Q: What does ML-HSE06 give for Sc3NbC2O2 [P4/mmm]?
A: The predicted energy gap is 0.00 eV.

Task: estimate the ML-r2SCAN+rVV10 result for Pnnm Pd2B(110) on Pnma BaCu2S2(100), fit 2 (remark: this method failed a lab check).
Answer: W_sep 1.98 J/m^2

Q: What does ML-HSE06 give for rhombohedral Sr4Y3F17 [#148]?
A: The predicted energy gap is 9.41 eV.

Q: What does ML-r2SCAN on a learned potential's paths give for O vacancy diffusion in orthorhombic NdTi7Ir12O36 [#59] (path: the easiest)?
A: The migration energy is 1.67 eV.

Q: What does ML-r2SCAN+rVV10 give for amorphous Ti25Hf8.3O66.7 (remark: a learned potential made the glass)?
A: The ρ is 5.44 g/cc.

Task: estimate the ML-r²SCAN result for the (103) facet of tetragonal Cs2Ac2Ta3NbO14 [#99].
Answer: γ_surf 1.01 J/m^2

Task: estimate the ML-r2SCAN+D3 result for amorphous silicon-arsenic-tellurium (13 at.% Si, 29 at.% As and 58 at.% Te) (remark: a learned potential made the glass).
Answer: energy of formation 0.08 eV/atom

Q: What does ML-r2SCAN+rVV10 give for Fm-3m CaO(100) on Fm-3m CaO(100), fit 2 (remark: this method failed a lab check)?
A: The W_sep is 0.53 J/m^2.

Task: estimate the ML-r²SCAN result for orthorhombic K3LiBeCd3F12 [#59] (remark: without LO-TO splitting).
Answer: top zone-centre optical mode 785 1/cm

Task: estimate the ML-r²SCAN result for cubic NbCoRhGa [#216].
Answer: bulk modulus B 210 GPa

Task: estimate the ML-r2SCAN+rVV10 result for the (100) facet of tetragonal Mg2NiS2 [#122].
Answer: IP 4.00 eV

Task: estimate the ML-r2SCAN+rVV10 result for P4/mmm TiAlN2(110) [rock salt (100)] on I41/a SrMoO4(001) (remark: this method failed a lab check).
Answer: W_sep 1.26 J/m^2

Q: What does ML-r2SCAN+rVV10 with HSE06 band edges give for P-3m1 MgCl2(0001) on Amm2 KNbO3(010)?
A: The valence band offset of MgCl2 with respect to KNbO3 is -1.41 eV.

Q: What does ML-r2SCAN+rVV10 give for monoclinic Ca4TeO3 [#11]?
A: The G is 36.7 GPa.

Task: estimate the ML-r²SCAN result for monoclinic Re8RuOs [#6].
Answer: G 207 GPa

Task: estimate the ML-r²SCAN result for PdSn3 on Si(110), with segregated Zr.
Answer: interfacial energy σ 0.43 J/m^2